# Learned estimates of DFT results for real and hypothetical materials

compound  symmetry  theory  Young's modulus E [GPa]
Fe2Ti3Ge4  P21/c  ML-r²SCAN  194
BaAu2F8  I422  ML-r²SCAN  23.4
ordered Ba0.5Sr0.5RuIn  P-3m1  ML-r²SCAN  43.2
Ba3SrPt2O8  Immm  ML-r2SCAN+U  141
Mg3NTe  P63/mmc  ML-r2SCAN+rVV10  80
ordered Mg0.25Zn0.25Cd0.5  Pnma  ML-r²SCAN  57
BaPSe  Cmce  ML-r²SCAN  48.0
Hf2Cr4As3P2C5  P63/mmc  ML-DFT-LDA  259